Q: What does ML-DD-RSH-CAM give for an O vacancy in trigonal AlScCO (P3m1, #156) (remark: further charges may be stable)?
A: The E(+1/0) - E_VBM is 1.14 eV.

Q: What does ML-r2SCAN with HSE06 band edges give for La incorporated on the Zn sublattice in tetragonal zinc diarsenide (P4_12_12, #92) (remark: further charges may be stable)?
A: The E(+1/0) - E_VBM is 1.46 eV.

Q: What does ML-HSE06 hybrid DFT give for Cl on O's site in Dy2O3 (Ia-3) (remark: further charges may be stable; 4f levels left out)?
A: The E(+1/0) - E_VBM is 4.86 eV.

Q: What does ML-r2SCAN with HSE06 band edges give for Sn incorporated on the In sublattice in trigonal indium tellurate (P321, #150) (remark: further charges may be stable)?
A: The E(+1/0) - E_VBM is 3.04 eV.

Task: estimate the ML-r2SCAN with HSE06 band edges result for an O self-interstitial in orthorhombic IrCd2O4 (Pnma, #62) (remark: further charges may be stable).
Answer: E(+1/0) - E_VBM 0.58 eV

Q: What does ML-HSE06 hybrid DFT give for Al incorporated on the Zn sublattice in orthorhombic Zn4CdTe4Se (Imm2, #44) (remark: further charges may be stable)?
A: The E(+1/0) - E_VBM is 2.02 eV.

Q: What does ML-r2SCAN with HSE06 band edges give for H incorporated on the O sublattice in orthorhombic PdCaP2O7 (Imma, #74) (remark: further charges may be stable)?
A: The E(+1/0) - E_VBM is 0.82 eV.

Q: What does ML-HSE06 hybrid DFT give for a Te vacancy in tetragonal praseodymium oxytelluride (I4/mmm, #139) (remark: further charges may be stable; 4f levels left out)?
A: The E(+1/0) - E_VBM is 2.06 eV.